Surrogate-model predictions for possibly hypothetical materials (not first-principles results).

We ran ML-r2SCAN+rVV10 with HSE06 band edges on Pbca HfO2(010) on R-3m MgCN2(01-12) and found that its ΔE<sub>v</sub> (HfO<sub>2</sub> relative to MgCN<sub>2</sub>) is -1.28 eV. When R-3m Th3N4(01-15) on I-42d AgInS2(110) is calculated with ML-r2SCAN+rVV10 with HSE06 band edges, the ΔE<sub>v</sub> (Th<sub>3</sub>N<sub>4</sub> relative to AgInS<sub>2</sub>) is 0.47 eV. We ran ML-r2SCAN+rVV10 with HSE06 band edges on the orthorhombic RuP<sub>2</sub> (010)/orthorhombic BaTiO<sub>3</sub> (100) heterojunction and found that its ΔE<sub>v</sub> (RuP<sub>2</sub> relative to BaTiO<sub>3</sub>) is 1.73 eV. When the orthorhombic Ba<sub>2</sub>ZnAs<sub>2</sub> (110)/cubic BaSnO<sub>3</sub> (110) heterojunction, fit 2 is calculated with ML-r2SCAN+rVV10 with HSE06 band edges, the ΔE<sub>v</sub> (Ba<sub>2</sub>ZnAs<sub>2</sub> relative to BaSnO<sub>3</sub>) is 3.10 eV. We ran ML-r2SCAN+rVV10 with HSE06 band edges on R-3c ScBO3(10-14) on P4mm BaTiO3(110), fit 2 and found that its ΔE<sub>v</sub> (ScBO<sub>3</sub> relative to BaTiO<sub>3</sub>) is -0.51 eV. We ran ML-r2SCAN+rVV10 with HSE06 band edges on R-3c Ga2O3(0001) on P63/mmc SrAgP(0001) and found that its ΔE<sub>v</sub> (Ga<sub>2</sub>O<sub>3</sub> relative to SrAgP) is -4.57 eV. We ran ML-r2SCAN+rVV10 with HSE06 band edges on the pyrochlore Gd<sub>2</sub>Sn<sub>2</sub>O<sub>7</sub> (110)/trigonal SiO<sub>2</sub> (10-10) heterojunction (remark: 4f levels left out) and found that its ΔE<sub>v</sub> (Gd<sub>2</sub>Sn<sub>2</sub>O<sub>7</sub> relative to SiO<sub>2</sub>) is 0.91 eV. When rhombohedral BaSnF6(01-12)/HfO2(010) (Pbca) is calculated with ML-r2SCAN+rVV10 with HSE06 band edges, the ΔE<sub>v</sub> (BaSnF<sub>6</sub> relative to HfO<sub>2</sub>) is -2.52 eV.